README: all listed values are machine-learned estimates of what the stated method would give and should not be cited as calculations or measurements. Some random noise has been added.

Turning to interstitial oxygen paired with interstitial chlorine (Oᵢ–Clᵢ) in zinc-blende SiC, the estimated HSE06 binding energy E_b (neutral pair from neutral constituents, positive = bound) amounts to 1.2 eV.
In the estimated HSE06 description of the Sb_Al–Te_O center in alpha-Al2O3, the binding energy (positive if they attract) (between neutral defects) is 0.74 eV.
In the estimated HSE06 description of a Cu substitutional on Ce complexed with a Se substitutional on O in fluorite CeO$_2$, the E$_b$ (neutral pair from neutral constituents, positive = bound) is 2.1 eV.
Based on estimated r2SCAN+rVV10, the film-substrate work of separation (including relaxation, with the impurity remaining on the surface where it is more stable) for the Mo(110)-on-SiO₂(100) (rutile structure) interface carrying fluorine at a dose of 1.2e15 cm^-2 (remark: this method failed a lab check: a work of adhesion's change between two substrates) is estimated at 0.41 J m-2.
This section concerns Ag(Ge)-Ta(Ge) in diamond-cubic germanium (Fd-3m), whose pairing energy (neutral pair from neutral constituents, > 0 is attractive) in estimated HSE06 is about 1.5 eV.
For the interface segregation energy (referenced to the dopant inside the semiconductor, negative if the best interface site attracts it) for the In_Si substitutional defect at the plane of contact between Zr₅Ge₃ and Si(001) (remark: an idealized interface), the estimated r2SCAN value is -2.57 eV.
The estimated r2SCAN number for the segregation energy (dopant energy at the best interface site minus that inside the semiconductor) of the O_i defect at the interface between Gd₃Si₅ and Si(110) (remark: an idealized interface) is about -1.6 eV.
Using estimated r2SCAN, we find that the work of separation after relaxation for Ir(111) deposited over 4.3 atoms of oxygen per square nanometre on ZnGa₂O₄(001) (spinel type) (remark: not checked against measurements) is 0.39 J m-2.
Our estimated r2SCAN estimate of the bulk-to-interface transfer energy (dopant energy at the best interface site minus that in the semiconductor) for an interface between Y₃Ge₅ and Si(111) containing an extra silver atom between lattice sites (remark: an idealized interface) is -0.4 eV.
What does estimated HSE06 give for the binding energy (positive if they attract) (between neutral defects) of a Be-vacancy complex (V<sub>Ge</sub>–Be<sub>Ge</sub>) in α-Ge? 0.9 eV.
In estimated r2SCAN+rVV10, the relaxed work of adhesion associated with Ag(111) on Ni₂Si(210) (Co2Si type) with nitrogen at a dose of 5.6e14 cm^-2 trapped beneath the film (remark: this method has passed no lab check, and failed one on pairs that react) is 1.51 J m-2.
For Ti$_\text{i}$–Te$_\text{S}$ in cubic ZnS, we find the estimated HSE06 binding energy of the complex (neutral pair from neutral constituents, positive means attraction) to be 0.44 eV.
